Estimates, from a fitted model

Each compound, then its ML-estimated point of fusion [K]
Fe1 I9 Na2 Se1: 523
Ni2H: 1186
Dy1 F1 Se1: 1871
YO3: 1578
K2 N1: 727
I13 In3 Pt1: 533
P63/mmc MoRh: 2228
Nd26 Pb9 Ru8: 1254
Hg2 Mn1 Te3: 926
Br1 Te1 (Aea2, #41): 441
Ag4 O7 Si2 Zn1: 1219
Cu2 F10 Ni1 Sn1: 1007
Zr0.75Hf0.25Br3.23: 853
Ir1 La1 Mg1: 1345
Cs1 Ir1 Li1 S3: 1123
Co1 F4 Tl2: 868
Co6 O18 Sn3 W2: 1702
Ru3 Sm2 Sn5: 1635
As2 Ni3 S2: 1057
Cu1.92O0.78N0.24Cl0.06: 1238
Ga1 O2 Tl1: 1217
K0.45Rb0.55Cl (Fm-3m, #225): 940
Li2.9As0.7Se0.1: 1235
BeGe9Cl3F17: 455